Crystal & Space group & Case & Functional & Remark & Result \\
\hline
CsCuSe$_2$ & P2$_1$/c & V$_\text{Cu}^{0}$, Cu-rich limit & ML-r2SCAN & - & defect formation energy 0.66 eV \\
Y$_5$RhPt$_9$ & I4 & - & ML-r2SCAN & - & phonon-limited resistivity at 300 K 22.6 μΩ cm \\
Sr$_2$TaN$_3$ & Cmc2$_1$ & N$_\text{i}$ & ML-HSE06 & further charges may be stable & transition level above valence band (+1/0) 0.75 eV \\
KZnAlAs$_2$ & P3m1 & (10$\bar{1}$1) facet & ML-r2SCAN & - & ionization energy 3.74 eV \\
MnIn31As31Se & R3m & - & ML-r2SCAN+rVV10 & - & bulk modulus 59 GPa \\
HfH$_2$S & R3m & temperature: 300 & ML-r2SCAN+rVV10 & - & mean lattice thermal conductivity with one isotope of each element at 300 K by the Boltzmann equation in r2SCAN 36 W/(m K) \\
Cu2Mn3Nb(PO4)6 & P1 & - & ML-HSE06 & - & predicted band gap 1.92 eV \\
tantalum dioxide fluoride & R32 & single Ta ↔ O site swap, charge: 0 & ML-r2SCAN & - & energy to exchange two nearby atoms 8.97 eV \\
La$_6$CoSc$_2$ & Amm2 & - & ML-r2SCAN & - & shear modulus 15.3 GPa \\
KCl(100)/BiOI(001) & - & - & ML-r2SCAN+rVV10 with HSE06 band edges & - & valence offset (film less substrate) -0.36 eV \\
Ba$_6$GeAs$_9$ & Fdd2 & Pd$_\text{As}$ & ML-HSE06 & further charges may be stable & transition level above valence band (+1/0) 0.37 eV \\
Ni2GaP & Pnma & (201) surface & ML-r2SCAN & - & surface energy 1.36 J/m2 \\
Ra$_2$Mn$_2$CuAsWO$_{10}$ & Cmcm & - & ML-r2SCAN+rVV10 & - & bulk modulus 101 GPa \\
Y2TiTaO6 & P21/c & at 300 K & ML-r2SCAN+U & - & isotopically pure lattice thermal conductivity 4.8 W/(m K) \\
GaAs/In0.6875Ga0.3125As on In0.375Al0.625As(001) & - & - & ML-HSE06 + SOC & this method failed a lab check & hole barrier from the first layer into the second 0.01 eV \\
LiBeAlS$_3$ & Cc & - & ML-r2SCAN & - & shear modulus 34.8 GPa \\
SrMnTlCrS$_8$ & P1 & - & ML-r2SCAN+U & - & static permittivity 16.4 \\
Fe3GaAl2 & Pmmm & (001) surface & ML-r2SCAN & - & surface energy 1.79 J/m2 \\
Cs$_3$CrS$_4$ & Cm & - & ML-r2SCAN+rVV10 & - & energy of formation -1.18 eV/atom \\
Mg$_2$CoO$_4$ & P4$_1$22 & - & ML-r2SCAN+U & without LO-TO splitting & top optical phonon 692 cm-1 \\
amorphous Ge28As28Se44 & - & - & ML-r2SCAN+rVV10 & a learned potential made the glass & formation energy -0.08 eV/atom \\
Y$_2$Ti$_4$O$_{11}$ & C2/c & - & ML-r2SCAN & without LO-TO splitting & top optical phonon 824 cm-1 \\
ML MoTe$_2$/Rh(100) interface & - & - & ML-r2SCAN+rVV10 with HSE06 band edges & this method failed a lab check & electron barrier 0.79 eV \\
TiPd$_2$ & P6/mmm & - & ML-r2SCAN & - & bulk modulus 177 GPa \\